Machine-learning estimates, not calculations

Calculations on Pm3̄m HfRu(111) with a Pm3̄m ZrRh₃(110) overlayer with ML-r2SCAN+rVV10 yield an ideal work of separation (W_sep) of 5.1 J m⁻².
With ML-r2SCAN+rVV10, we obtain for Fm3̄m Co(111) with a Fm3̄m Au(110) overlayer an ideal work of separation (W_sep) of 2.9 J m⁻².
Calculations on P6₃/mmc Re(101̄0) with a Fm3̄m ZrC(100) overlayer with ML-r2SCAN+rVV10 yield an ideal work of separation (W_sep) of 3.6 J m⁻².
Calculations on polar orthorhombic hafnia-type HfO₂(110) with a Fe(110) overlayer with ML-r2SCAN+rVV10 (remark: this method failed a lab check: a work of adhesion's change between two substrates) yield a separation work of 2.2 J m⁻².
Calculations on P3̄m1 SnS₂(0001) with an I4/mcm Fe₂B(101) overlayer with ML-r2SCAN+rVV10 (remark: this method failed a lab check: work of separation) yield an ideal work of separation (W_sep) of 1.6 J m⁻².
Calculations on P4₂/n Hf₃Ge(100) with a Pm3̄m YbHg(110) overlayer with ML-r2SCAN+rVV10 yield an ideal work of separation (W_sep) of 2.4 J m⁻².
Calculations on P3̄m1 CaZn₂P₂(0001) with a Fm3̄m Cu(111) overlayer with ML-r2SCAN+rVV10 (remark: this method failed a lab check: work of separation) yield an ideal work of separation (W_sep) of 1.7 J m⁻².
With ML-r2SCAN+rVV10, we obtain for P6̄m2 TaN(101̄1) with a P6₃/mmc Ti₃SiC₂(0001) overlayer an ideal work of separation (W_sep) of 4.1 J m⁻².